A fitted model's guesses for possibly hypothetical materials:

When NaVO(PO4) (space group Pnma) is calculated with ML-r2SCAN+U, the log moment slope with log volume is 0.18.
We ran ML-HSE06 with spin–orbit coupling on AlGaSb (Al content 31.25%)/InAsSb (Sb content 25%) grown on In₀.₇₅Al₀.₂₅As(001) and found that its predicted first layer's gap is 0.97 eV.